# Output of a DFT surrogate for materials that may not exist

We ran ML-r2SCAN+rVV10 on K2H2Te in C2/c, #15 and found that its effective mass of electrons is 0.63 m0.

We ran ML-r2SCAN+U on Ra5Co4MnO14 in P-1, #2 and found that its effective mass of electrons is 20.4 m0.

When ZrSiTeS3 in Pmn2_1, #31 is calculated with ML-r2SCAN+rVV10, the effective mass of electrons is 0.87 m0.

We ran ML-r2SCAN+rVV10 on KBaSb in P4/nmm, #129 and found that its effective mass of electrons is 0.43 m0.

We ran ML-r2SCAN+rVV10 on Cs2Sn2P2S6 in C2/m, #12 and found that its effective mass of electrons is 0.73 m0.

When Be3AlCrVO8 in P2_1/m, #11 is calculated with ML-r2SCAN+U, the effective mass of electrons is 10.2 m0.

When KNaMnO2 in C2/c, #15 is calculated with ML-DFT-r2SCAN, the effective mass of electrons is 0.43 m0.

When CsSc(SeO3)2 in R32, #155 is calculated with ML-r2SCAN+rVV10, the effective mass of electrons is 2.28 m0.

When Ga4PbO7 in Pc, #7 is calculated with ML-r2SCAN+rVV10, the effective mass of electrons is 0.67 m0.

We ran ML-r2SCAN+rVV10 on C6H7ClO4S in P-31c, #163 and found that its effective mass of electrons is 5.7 m0.

We ran ML-r2SCAN+rVV10 on C20H28I2Si10 in P-1, #2 and found that its effective mass of electrons is 2.51 m0.

We ran ML-r2SCAN+rVV10 on SbPO2Cl6 in P2_1/c, #14 and found that its effective mass of electrons is 2.02 m0.